Provenance: each value below was estimated by a machine-learned model emulating the named method, and none was calculated or measured. Some random noise has been added.

System: C on the Ge sublattice at the boundary between Ge (111) and a film of Zr3Si2 (remark: an idealized interface); functional: estimated DFT (r2SCAN); segregation energy per dopant atom: -2.6 eV.
The predicted segregation energy (dopant energy at the best interface site minus that inside the semiconductor) for interstitial Na at the Si (001) face beneath a layer of ZrMo2 (remark: an idealized interface), using estimated DFT (r2SCAN), is -1.60 eV.
With estimated DFT (r2SCAN), the interfacial segregation energy for Ca on Si (111) with Zn on the Si sublattice at the interface (remark: an idealized interface) is -1.4 eV.
The predicted segregation energy for the Sb-on-Si substitution at the junction of Be and Si (110) (remark: an idealized interface), using estimated DFT (r2SCAN), is -0.47 eV.
For the segregation energy (dopant energy at the best interface site minus that inside the semiconductor) of a single C interstitial placed at the Ni3Ge-on-Si (110) interface (remark: an idealized interface), estimated DFT (r2SCAN) yields about -2.00 eV.
The table lists the estimated DFT (r2SCAN) dopant segregation energy (positive if the dopant prefers the semiconductor interior to every interface site) for a substitutional Mg atom located at the SiGe (110)/ScGa (relaxed from COD 2310243) boundary (remark: an idealized interface) as about -1.9 eV.
Going by estimated DFT (r2SCAN), the minimum segregation energy (interface minus semiconductor interior, at the most favourable site) for a single Li interstitial at the interface of Si (110) with an overlayer of HfN (rock salt) (remark: an idealized interface) should be -0.61 eV.
In the estimated DFT (r2SCAN) description of one Li atom in an interstitial position at the junction of RhO2 and SiGe (001) (remark: an idealized interface), the interfacial segregation energy is -1.20 eV.
The interface segregation energy (lowest-energy interface site minus semiconductor bulk site) for a single N interstitial at the interface between RuO2 and Si (110) (remark: an idealized interface), according to estimated DFT (r2SCAN), is -2.7 eV.
Modelling B at an interstitial site sitting between the amorphous Ga2O3 film and the Si (001) surface (remark: an idealized interface; a learned potential made the glass) with estimated DFT (r2SCAN), one finds that the interface segregation energy (referenced to the dopant inside the semiconductor, negative if the best interface site attracts it) is about -1.7 eV.
For substitutional Be sitting between the Ni3Ge (Cu3Au type) film and the Ge (001) surface (remark: an idealized interface), the dopant segregation energy (best interface site relative to the semiconductor interior, negative if the interface is preferred) at the estimated DFT (r2SCAN) level of theory is -0.92 eV.
For reference, the estimated DFT (r2SCAN) segregation energy per dopant atom for Cr at an interstitial site at the interface that Si (001) forms with AuCu3 (remark: an idealized interface) is about -1.1 eV.
For a system consisting of Al on the Si sublattice sitting between the Ni3Ge film and the Si (110) surface (remark: an idealized interface), the estimated DFT (r2SCAN) solute segregation energy (energy with the dopant at its preferred interface site less that with it in the semiconductor) is -1.51 eV.
